Neural-network predictions for known or invented materials (not first-principles results):

ML-DFT-r2SCAN run on Nd5Y5Al3 [C2/m, monoclinic] finished: cohesive energy per atom = 4.2 eV/atom